Surrogate-model predictions

surrogate r²SCAN+rVV10 predicts that I4/m Ta4N5 (001)/Fd-3m Lu2Ti2O7 (100) (remark: this method failed a lab check: work of separation) has a work of separation of 1.95 J/m².
surrogate r²SCAN+rVV10 gives P21/c LaTaO4 (100)/R-3m NaScO2 (0001) a work of separation of 1.28 J/m².
surrogate r²SCAN+rVV10 predicts that Pnma ZrGe (001)/P63/mmc La (0001) has a work of separation of 2.36 J/m².
surrogate r²SCAN+rVV10 gives P21/m Pt6Si5(001) on P63/mmc Ti2AlN(10-10) a work of separation of 2.76 J/m².